These calculated values have been blurred a little, so none is exact

compound & symmetry & case & method & pairing energy for neutral defects (positive if bound) [eV] \\
\hline
bixbyite In2O3 & Ia-3 & Ga on In's site next to Hf on In's site & approximate DFT-HSE06 & 0.42 \\